A fitted model's guesses:

Within ML-r2SCAN, a (010)-oriented orthorhombic Ra₃ZnO₄ surface (Pnma, No. 62) is found to have a surface energy γ of 0.5 J m-2.

Within ML-r2SCAN, monoclinic TiSb₄ (C2/c, No. 15) is found to have an unscreened plasma frequency of 2.4 eV.

Within ML-r2SCAN, hexagonal Nd₁₀Ge₃As₃ (P6̄2m, No. 189) (remark: 4f levels left out) is found to have an estimated bandgap of 0.0 eV.

hexagonal Li₃TaS₄ (P6₃mc, No. 186) was studied in ML-r2SCAN+rVV10, where its effective mass of electrons equals 2.7 m_e.